Output of a DFT surrogate for possibly hypothetical materials (not simulated directly).

Calculations on Zn3P2(100) [P4_2/nmc] on top of Al2O3(0001) [R-3c] with ML-r2SCAN+rVV10 with HSE06 band edges yield a valence offset (film less substrate) of 3.5 eV.